Estimates, from a fitted model

ML-estimated volume per atom [Å³]:
UGaCu is 18.20
U2CuAs3O12 is 14.53
UGeAg is 20.8
USn2As2 [P-3m1] is 24.1
KUH2Se2O9 is 14.66
Th8Si3Sb5 is 28.6
Li3NpO4 is 10.25
orthorhombic Rb2ThU3O12 [Pnnm] is 16.73
Al7U4Ge5 is 19.36
Na2ThP3Se8.8S0.2 is 26.3
triclinic UH4PbMn5OI2 [P-1] is 17.19
GdU2Mn4Ge6 is 17.25
U5Si3 is 20.7
U0.9Y0.1BiTe is 29.7
tetragonal Rb3UO2F5 [I41/a] is 19.34
Na3Th2Tl2.6Ag0.4S7 is 25.9